Machine-learning estimates, not calculations

{"compound": "wurtzite GaN", "space_group": "P63mc", "system": "Ti on Ga's site next to Zr on Ga's site", "method": "ML-estimated HSE06", "remark": "shallow levels aren't counted", "(2+/+) defect level above the top of the valence band [eV]": 2.33}
{"compound": "cubic B1 N1", "space_group": "F-43m", "system": "defect pair of a W-on-B substitution and a Mg-on-B substitution", "method": "ML-estimated HSE06", "remark": "shallow levels aren't counted", "(+/0) defect level above the top of the valence band [eV]": 3.18}
{"compound": "zircon (ZrSiO4)", "system": "defect pair of a F-on-O substitution and a Cu-on-Si substitution", "method": "ML-HSE06", "remark": "shallow levels aren't counted", "(−/2−) defect level above the top of the valence band [eV]": 3.37}
{"compound": "2H-WS2", "space_group": "P63/mmc", "system": "Cl on S's site next to Ga on W's site", "method": "ML-HSE06", "remark": "shallow levels aren't counted", "(0/−) defect level above the top of the valence band [eV]": 0.04}
{"compound": "wurtzite ZnO", "space_group": "P63mc", "system": "defect pair of a Sr-on-Zn substitution and a Cu-on-Zn substitution", "method": "estimated HSE06", "remark": "shallow levels aren't counted", "(+/0) defect level above the top of the valence band [eV]": 0.23}
{"compound": "CuAu-I ordered In0.5Ga0.5As", "space_group": "P-4m2", "system": "defect pair of the Be interstitial and a Si-on-In substitution, ordered alloy phase", "method": "ML-estimated HSE06", "remark": "shallow levels aren't counted", "(3+/+) defect level above the top of the valence band [eV]": 0.31}
{"compound": "monoclinic HfO2", "system": "defect pair of a Ta-on-Hf substitution and a Cd-on-Hf substitution", "method": "surrogate HSE06", "remark": "shallow levels aren't counted", "(0/−) defect level above the top of the valence band [eV]": 0.93}
{"compound": "quartz (SiO2)", "space_group": "P3221", "system": "defect pair of a Si vacancy defect and an Al-on-Si substitution", "method": "ML-estimated HSE06", "remark": "shallow levels aren't counted", "(0/−) defect level above the top of the valence band [eV]": 2.16}
{"compound": "diamond cubic Si", "space_group": "Fd-3m", "system": "defect pair of a Si self-interstitial and the Li interstitial", "method": "ML-predicted HSE06", "remark": "shallow levels aren't counted", "(3+/+) defect level above the top of the valence band [eV]": 0.13}
{"compound": "monoclinic ordered Hf0.5Zr0.5O2", "space_group": "Pc", "system": "defect pair of the Mn interstitial and a Si-on-Hf substitution, ordered alloy phase", "method": "ML-HSE06", "remark": "shallow levels aren't counted", "(+/0) defect level above the top of the valence band [eV]": 3.8}
{"compound": "bixbyite In2O3", "system": "defect pair of the Cu interstitial and a Ta-on-In substitution", "method": "ML-predicted HSE06", "remark": "shallow levels aren't counted", "(4+/3+) defect level above the top of the valence band [eV]": 0.69}
{"compound": "InGaZnO4", "space_group": "P2/m", "system": "Ca on In's site next to Li on Zn's site, an ordered alloy", "method": "ML-estimated HSE06", "remark": "shallow levels aren't counted", "(+/0) defect level above the top of the valence band [eV]": 0.33}
{"compound": "θ-Al2O3", "space_group": "C2/m", "system": "defect pair of the vanadium interstitial and a C-on-O substitution", "method": "ML-estimated HSE06", "remark": "shallow levels aren't counted", "(+/0) defect level above the top of the valence band [eV]": 3.56}
{"compound": "B1 MgO", "system": "defect pair of a Nb-on-Mg substitution and a Lu-on-Mg substitution", "method": "ML-estimated HSE06", "remark": "shallow levels aren't counted", "(3+/2+) defect level above the top of the valence band [eV]": 3.2}
{"compound": "3C-GaP", "system": "defect pair of an I-on-P substitution and a C-on-P substitution", "method": "ML-estimated HSE06", "remark": "shallow levels aren't counted", "(+/−) defect level above the top of the valence band [eV]": 2.12}
{"compound": "HfSiO4", "space_group": "I41/amd", "system": "B on Si's site next to Ge on Hf's site", "method": "ML-HSE06", "remark": "shallow levels aren't counted", "(−/3−) defect level above the top of the valence band [eV]": 5.22}